Surrogate-model predictions.

monoclinic Li3GaSi3B2O12 (C2/c) by ML-r²SCAN, with HSE06's ε∞ → static dielectric constant 7.3
rhombohedral Sr6CdZr(BO3)6 (R-3) by ML-DFT (r2SCAN) → static dielectric constant 12.1
monoclinic Ac2MgZrO6 (P21/c) by ML-hybrid DFT (HSE06) → static dielectric constant 28.3
hexagonal Pu3CuSnSe7 (P63) by ML-r²SCAN and r²SCAN+rVV10 → static dielectric constant 17.8